Mo2C (010) (Pbcn) deposited on La3TaO7 (110) (Cmcm)
functional: ML-r2SCAN+rVV10 with HSE06 band edges
remark: this method failed a lab check
electron barrier: 1.56 eV